Within ML-DFT-r2SCAN, Sr14Ca7La8Rh2Pb7 (space group P-3m1, #164) is found to have a visible light transmission (VLT) through a 10 nm film of 33.7 %.